1. Fe5Ir8Mn12Nb6Sr4Ta5 (P-4m2): ML-DFT (r2SCAN) shear sound velocity 2.4 km s⁻¹
2. NaPO3 (sodium metaphosphate) (Pbcm): ML-DFT (r2SCAN) Young modulus 62 GPa
3. PbF2 (lead fluoride) (P212121), (001) surface plane, from the bulk band edges: ML-DFT (r2SCAN) EA 1.8 eV
4. WN2 (tungsten dinitride) (P-6m2), absolute temperature 300 K: ML-DFT (r2SCAN) ρc_v 2.6 MJ/(m³ K)
5. NiAl(110) [Pm-3m] on a PtSn(10-10) [P63/mmc] substrate: ML-r2SCAN+rVV10 work function of NiAl minus that of PtSn 0.4 eV
6. Y3Sc2Bi3O12 (Ia-3d): ML-DFT (r2SCAN) m_e* (DOS) 2.1 mₑ
7. PtS2Zn (Pnnm): ML-r2SCAN+rVV10 and r2SCAN Fröhlich electron-phonon coupling parameter for holes 0.6
8. F2IrRh (Cmcm): ML-DFT (r2SCAN) interband part of Im ε(ω) at a photon energy of 0.5 eV 15
9. Ba2CaIn4Au2 (C2/m): ML-DFT (r2SCAN) interband part of Im ε(ω) at a photon energy of 5 eV 4.6
10. Ca4Hf3O12Sn (P-1): ML-DFT (r2SCAN) r2SCAN band gap before spin-orbit correction 5.0 eV
11. Y2FeGe6 (Amm2): ML-DFT (r2SCAN) r.m.s. Fermi speed 4.5 ×10⁵ m/s
12. Al9BaNi2 (P6/mmm): ML-DFT (r2SCAN) elastic tensor component C12 60 GPa
13. AlCu2MnO4 (P-3m1): ML-DFT (r2SCAN) Fröhlich electron-phonon coupling parameter for holes 1.6
14. CuO6PtY2 (Amm2): ML-DFT (r2SCAN) valence-band separation E_v1 − E_v2 within the VBM spin channel 0.07 eV
15. ZrNi8 (P63/mcm): ML-DFT (r2SCAN) largest atomic magnetic moment 0.6 Bohr magnetons
16. SrPdHg (P-62m): ML-DFT (r2SCAN) solar absorptivity of the opaque material 38 %
17. Co4MnO8Zn (F-43m): ML-r2SCAN+U and HSE06 maximum energy harvesting figure of merit 0.2 GPa
18. Ag4GeMg2S4Se4Si (C2): ML-r2SCAN+rVV10 bandgap calculated with spin–orbit coupling (SOC) 1.3 eV
19. C32H30O8S2 (P-1): ML-r2SCAN+rVV10 and r2SCAN frequency of the most intense IR-active phonon 1925 1/cm
20. Na3O5ScSi (P1): ML-DFT (r2SCAN) estimated smallest direct gap 4.3 eV
21. KRb9LuFe4O12 (Cm): ML-r2SCAN+U conduction-band effective mass along c 1.1 mₑ
22. NbMoTcS6 (P63/m): ML-r2SCAN+rVV10 estimated smallest direct gap 0.9 eV
23. Cl5MgNa3 (I4/mcm): ML-r2SCAN+rVV10 shifted to the HSE06 gap RI at 589 nm 1.6
24. I4/mmm Th2N2Te(101) on F-43m BeTe(110): ML-r2SCAN+rVV10 with HSE06 band edges conduction-band edge of Th2N2Te above that of BeTe 0.9 eV
25. AgGe2In3Y3 (P-62m): ML-DFT (r2SCAN) spectral reflectance R(λ) at 633 nm 54 %
26. Zn3ScGaN4 (R3m): ML-DFT (r2SCAN) crystallographic density D_x 5.6 g/cc
27. amorphous Ge13In15As5Se67: ML-r2SCAN+rVV10 (remark: a learned potential made the glass) average bond length d_avg 2.53 Å
28. CaPbTi2O6 (Fm-3m): ML-DFT (r2SCAN) estimated smallest direct gap 2.2 eV
29. Ru4La3B2 (P4/mmm): ML-DFT (r2SCAN) vibrational contribution to the free energy at 50 K 36 meV/atom
30. ordered CdTe0.25S0.75 (Pmm2): ML-r2SCAN+rVV10 constant-volume specific heat capacity at 298 K 0.28 kJ/(kg K)
31. Al2O6Te (P321): ML-DFT (r2SCAN) characteristic Debye temperature Θ 764 K
32. Al8Ta4TiW3 (Pma2): ML-DFT (r2SCAN) mean atomic volume 16 Å³/atom